Provenance: each value below was estimated by a machine-learned model emulating the named method, and none was calculated or measured. Some random noise has been added.

Entry for the Ta interstitial at the junction of GdSi and Si(110) (remark: an idealized interface): ML-estimated r2SCAN energy of segregation (dopant at the optimal interface site minus dopant in the semiconductor) = -2.9 eV.
This section concerns the Ni_i defect in the interfacial region of amorphous Ga0.9Al0.1O1.5/Si(001) (remark: an idealized interface; a learned potential made the glass), whose segregation energy (final minus initial energy as the dopant leaves the semiconductor interior for the best interface site) in ML-estimated r2SCAN is -0.1 eV.
Estimated bulk-to-interface transfer energy (dopant energy at the best interface site minus that in the semiconductor) for the Zr interstitial sitting between the Ti2AlN (MAX phase) film and the Si(110) surface (remark: an idealized interface) (ML-estimated r2SCAN): -2.85 eV.
Based on ML-estimated r2SCAN, the best-site segregation energy (interface minus semiconductor interior) for interstitial Al at the interface of Ge(001) with an overlayer of La5Si3 (relaxed from COD 1531377) (remark: an idealized interface) is estimated at -3.5 eV.
According to ML-estimated r2SCAN, the segregation energy (negative when the best interface site is more stable than a site inside the semiconductor) for an extra Mo atom between lattice sites at the interface of Yb3Si5 on Ge(001) (remark: an idealized interface) equals -2.2 eV.
For substitutional In at the plane of contact between Pt2Si (ThH2 type) and Si(110) (remark: an idealized interface), the segregation energy per atom (most stable interface position minus a position inside the semiconductor) expected from ML-estimated r2SCAN is about -1.68 eV.
For a system consisting of the WNi4 (relaxed from COD 1523560)/Si(110) heterointerface hosting S at a site normally held by Si (remark: an idealized interface), the ML-estimated r2SCAN interface segregation energy (lowest-energy interface site minus semiconductor bulk site) is -2.4 eV.
With ML-estimated r2SCAN, the interface segregation energy (lowest-energy interface site minus semiconductor bulk site) for an interface between Hf4CuSi4 (relaxed from COD 7213544) and Si(110) containing an extra Fe atom between lattice sites (remark: an idealized interface) is -3.0 eV.
With exchange and correlation described by ML-estimated r2SCAN, the interfacial segregation energy (energy at the preferred interface site, taking the semiconductor interior as zero) for interstitial Au at the interface of Si(110) with an overlayer of NiGe (remark: an idealized interface) is about -2.3 eV.
The ML-estimated r2SCAN functional places the segregation energy (negative when the best interface site is more stable than a site inside the semiconductor) for the Ru_i defect sitting between the amorphous TaYO4 film and the Si(001) surface (remark: an idealized interface; a learned potential made the glass) at -0.8 eV.
Going by ML-estimated r2SCAN, the interfacial segregation energy for the Ta interstitial at the interface of ZrW2 on Si(111) (remark: an idealized interface) should be about -3.1 eV.
Method: ML-estimated r2SCAN; property: interfacial segregation energy; structure: the Ge_Si substitutional defect at the Re (hcp)/Si(001) interface (remark: an idealized interface); value: 0.13 eV.
Note on one Pt atom in an interstitial position at the Si(111) face beneath a layer of ZrGe (remark: an idealized interface): interface segregation energy with ML-estimated r2SCAN is about -2.21 eV.
With the ML-estimated r2SCAN functional, the bulk-to-interface transfer energy (dopant energy at the best interface site minus that in the semiconductor) for B occupying one Si site at the Li/SiGe(001) interface (remark: an idealized interface) works out to -0.6 eV.
Checked the ML-estimated r2SCAN segregation energy per dopant atom for Ti3Rh5 on Si(110) with one Al atom in place of a host Si atom at the interface (remark: an idealized interface) and got about -1.74 eV.
The ML-estimated r2SCAN functional places the best-site segregation energy (interface minus semiconductor interior) for interstitial B at the buried interface of Yb-covered Ge(110) (remark: an idealized interface) at -3.1 eV.
For the Nb5Si3/Ge(111) heterointerface hosting H at an interstitial site (remark: an idealized interface), we find the ML-estimated r2SCAN energy of segregation (dopant at the optimal interface site minus dopant in the semiconductor) to be -2.1 eV.
ML-estimated r2SCAN interfacial dopant segregation energy for the As_Si substitutional defect at the buried interface of Sc (hcp)-covered SiGe(110) (remark: an idealized interface): -1.8 eV.
